Learned estimates of DFT results for real and hypothetical materials (not simulated directly).

* ZrPbO3 [P2_1/m]: ML-r²SCAN+rVV10 effective mass of holes 1.29 m_e